Estimates for ideal, clean interfaces

Fm-3m Pd(100) on P4/mmm CoPt(100); ML-predicted r²SCAN+rVV10; work of separation 4.1 J/m²
RbI(100) [Fm-3m] on ZrSe$_3$(001) [P2$_1$/m]; ML-predicted r²SCAN+rVV10; work of separation 0.25 J/m²